monoclinic TlPb$_2$InSe$_4$ (No. 12)
functional: ML-DFT (r2SCAN)
direction-averaged coefficient of linear thermal expansion (CLTE) at 300 K: 20.2 ppm/K